orthorhombic C1 Ga3 Sc2 (space group Fmmm)
functional: ML-r2SCAN
interband ε2 (3 eV): 16

monoclinic cesium potassium bismuth oxide (CsKBi2O4) (space group C2)
functional: ML-r2SCAN+SOC
conduction spin splitting: 40 meV

orthorhombic Cr-Fe-Ga compound CrFe2Ga3 (space group Cmmm)
functional: ML-r2SCAN
reflectance (633 nm): 53 %

orthorhombic Mn-Pt compound Mn3Pt7 (space group Cmmm)
functional: ML-r2SCAN
wavelength (dip in reflectance): 613 nm